ML-r2SCAN meta-GGA gives amorphous Mg–Ga–Ti–O (27.2 at.% Mg, 8.8 at.% Ga, 7.9 at.% Ti and 56.1 at.% O) (remark: a learned potential made the glass) an E_form of -2.8 eV per atom.